Q: What does ML-HSE06 give for the (11-2) surface of Fe(OH)F (P21/c) (from the bulk band edges)?
A: The E_vac − E_VBM is 5.16 eV.